These calculated values have been blurred a little, so none is exact.

Approximate DFT-r2SCAN predicts the (1+/1-) thermodynamic transition level above the valence band edge for the Lu_Hf–S_O center in monoclinic HfO₂ (P2₁/c, #14) (remark: a level of Lu_Hf–S_O may be missing) to be 1.98 eV.
For the point defect V_Se in ZnSe, we find the approximate DFT-HSE06 metastable (2+/1+) thermodynamic transition level below the conduction band edge to be 1.0 eV.
The approximate HSE06 + SOC prediction for the VBO (first layer relative to the second layer) of the junction between Si₀.₅Ge₀.₅ and Si₀.₂₅Ge₀.₇₅ grown on Si₀.₅Ge₀.₅(001) is about -0.34 eV.
Approximate dielectric-dependent hybrid + SOC predicts the CBO (second layer relative to the first layer) for β-Al1.5In0.5O3/β-In0.25Ga1.75O3 on β-Al0.25In0.25Ga1.5O3(010) to be -1.12 eV.
